| crystal | method | remark | Φ_Bp [eV] |
|---|---|---|---|
| Pm-3m TmMg(110) on P-4m2 InGaAs2(112) [zincblende (110)] | ML-r2SCAN+rVV10 with HSE06 band edges | this method failed a lab check; 4f levels left out | 0.65 |
| film of hexagonal Mn5Ge3 (0001) on trigonal ZrS2 (0001) | ML-r2SCAN+rVV10 with HSE06 band edges | this method failed a lab check | 1.35 |